{"compound": "Sc11Al3InNi6Ru2", "space_group": "P4/mmm", "method": "ML-DFT (r2SCAN)", "elastic constant C13 [GPa]": 80}
{"compound": "Ge3Cd", "space_group": "P63/mmc", "method": "ML-DFT (r2SCAN)", "elastic constant C13 [GPa]": 36}
{"compound": "SnPtScGe₂", "space_group": "I4mm", "method": "ML-DFT (r2SCAN)", "elastic constant C13 [GPa]": 74}
{"compound": "Rh₃AgSc", "space_group": "I4̄m2", "method": "ML-DFT (r2SCAN)", "elastic constant C13 [GPa]": 146}